{"compound": "amorphous AlGaO3 on monolayer MoSe2", "method": "ML-r2SCAN with hybrid band edges", "remark": "a learned potential made the glass; this method failed a lab check", "electron barrier [eV]": 0.55}
{"compound": "InAlP (In fraction 0.9375)–In₀.₅Al₀.₂₅Ga₀.₂₅As heterointerface on a (001) InP substrate", "method": "ML-HSE06 + spin-orbit coupling", "remark": "this method failed a lab check", "electron barrier from the first layer into the second [eV]": -0.14}
{"compound": "(001)-oriented Li₃USn₂S₆ surface", "space_group": "C2/m, monoclinic", "system": "from the bulk band edges", "method": "ML-r2SCAN+rVV10", "ionization energy [eV]": 4.49}
{"compound": "(031)-oriented Mn₅Ir surface", "space_group": "Cmmm, orthorhombic", "method": "ML-r2SCAN", "work function [eV]": 3.97}
{"compound": "amorphous Se69W19Hf12 oxide", "method": "ML-r2SCAN with HSE06's shift", "remark": "a learned potential made the glass; this method failed a lab check", "estimated Tauc gap [eV]": 4.09}
{"compound": "(11-20)-oriented Hf₃Pb₂C₂ surface", "space_group": "P-3m1, trigonal", "method": "an ML model of the study of adsorption in HSE06 (starting from r2SCAN's structures)", "adsorption energy of CO by HSE06 [eV]": -1.74}
{"compound": "(11-26)-oriented La₂Au₆Al₃ surface", "space_group": "R-3c, rhombohedral", "method": "ML-r2SCAN", "surface energy [J/m2]": 1.10}
{"compound": "Im-3m V(110) on Pc Ag2ZnSiS4(010)", "method": "ML-r2SCAN+rVV10 with HSE06 band edges", "remark": "this method failed a lab check", "electron barrier [eV]": 0.91}
{"compound": "amorphous Ga32Sb17Si51", "method": "an ML model of a learned potential", "density [g/cm³]": 4.42}
{"compound": "Sr₅Ta₄O₁₅", "space_group": "P-3m1, trigonal", "method": "ML-r2SCAN", "remark": "without LO-TO splitting", "highest zone-center phonon frequency [cm-1]": 889}
{"compound": "CaMg(TeO3)2", "space_group": "C2/c", "method": "ML-r2SCAN and HSE06", "electronic permittivity": 3.33}
{"compound": "Ca₀.₅Pb₀.₅Zr₀.₂₅Ti₀.₇₅O₃–SrHfO₃ heterointerface on a (001) SrHfO₃ substrate", "method": "an ML model of a dielectric-dependent hybrid + spin-orbit coupling", "remark": "this method failed a lab check", "electron barrier from the first layer into the second [eV]": 2.34}
{"compound": "film of NbSi on a-ZrO₂, with 4.5 interfacial O atoms per nm²", "method": "ML-r2SCAN", "remark": "a learned potential made the glass", "unrelaxed work of separation [J/m²]": 3.16}
{"compound": "InP–AlGaSb (Al fraction 0.875) heterointerface on a (110) GaSb substrate", "method": "ML-HSE06 + spin-orbit coupling", "remark": "this method failed a lab check", "electron barrier from the first layer into the second [eV]": 1.14}
{"compound": "P63/mmc WSe2(0001) on Pnma CaZrO3(010)", "method": "ML-r2SCAN+rVV10 with HSE06 band edges", "valence offset (film less substrate) [eV]": 1.62}
{"compound": "KNa₂Mg₃H₆Cl₃", "space_group": "P-4, tetragonal", "method": "ML-r2SCAN", "estimated band gap [eV]": 4.45}
{"compound": "(100)-oriented YAl₃ surface", "space_group": "Pm-3m, cubic", "method": "ML-r2SCAN", "work function [eV]": 3.93}
{"compound": "NiP on GaN(000-1)", "method": "ML-r2SCAN with HSE06 band edges", "remark": "this method failed a lab check", "electron barrier [eV]": 0.32}
{"compound": "Ag(111)/CaTiO₃(100) interface", "method": "ML-r2SCAN+rVV10", "remark": "this method failed a lab check", "work of separation [J/m²]": 0.71}
{"compound": "Mo", "system": "dilute Sc impurity", "method": "ML-r2SCAN", "heat of solution from its element [eV]": -0.13}
{"compound": "AgGe₂Te₄", "space_group": "F222, orthorhombic", "method": "ML-r2SCAN", "shear modulus [GPa]": 11.0}
{"compound": "InAlSb (In fraction 0.1875)–In₀.₇₅Al₀.₁₈₇₅Ga₀.₀₆₂₅As heterointerface on a (110) InAs substrate", "method": "ML-HSE06 + spin-orbit coupling", "remark": "this method failed a lab check", "hole barrier from the first layer into the second [eV]": 0.47}
{"compound": "(001)-oriented MgTi₄Ga₅ surface", "space_group": "P4/mmm, tetragonal", "method": "ML-r2SCAN", "work function [eV]": 3.54}
{"compound": "ScTa₁₂Li₈S₈", "space_group": "R3m, rhombohedral", "method": "ML-r2SCAN", "shear modulus [GPa]": 54}
{"compound": "Mg3Nb5", "space_group": "P4/mmm", "method": "ML-r2SCAN", "plasma frequency [eV]": 4.13}
{"compound": "In0.625Ga0.375As/Al0.375Ga0.625As0.5Sb0.5 on In0.8125Al0.1875Sb(001)", "method": "ML-HSE06 + spin-orbit coupling", "remark": "this method failed a lab check", "electron barrier from the first layer into the second [eV]": 0.69}
{"compound": "Na₃MnIn₃O₈", "space_group": "R-3m, rhombohedral", "method": "ML-r2SCAN+U", "shear modulus [GPa]": 59}
{"compound": "(10-14)-oriented Hf₂Mg₄Zr₂ScBe₃N₁₁ surface", "space_group": "R-3m, rhombohedral", "system": "from the bulk band edges", "method": "ML-HSE06", "ionization energy [eV]": 4.45}
{"compound": "Sc₇MoN₈", "space_group": "P4/mmm, tetragonal", "system": "neutral V_Mo, Mo-rich chemical potentials", "method": "ML-r2SCAN", "formation energy [eV]": 1.87}
{"compound": "film of largely disordered LaTc on a-ZrO₂", "method": "ML-r2SCAN", "remark": "a learned potential made the glass", "unrelaxed work of separation [J/m²]": 3.99}
{"compound": "Fe₄B₆O₁₃", "space_group": "Cm, monoclinic", "method": "ML-r2SCAN+U", "hole mass [m_e]": 29.2}
{"compound": "a-Ga₀.₇₅Zn₀.₂₅O₁.₃₇₅", "method": "ML-r2SCAN+rVV10", "remark": "a learned potential made the glass", "Young's modulus [GPa]": 105}